Properties predicted by machine learning:

Crystal, Symmetry, Functional, Remark, Highest zone-center phonon [cm-1]
MnAlTeS, "R3m, #160", ML-r2SCAN meta-GGA, without LO-TO splitting, 419
KHIBr, "Pm, #6", ML-r2SCAN+rVV10, without LO-TO splitting, 1403
Ta4Ni4Ge7, "I4/mmm, #139", ML-r2SCAN meta-GGA, without LO-TO splitting, 308
Sr3TeSeS, "Cc, #9", ML-r2SCAN+rVV10, without LO-TO splitting, 214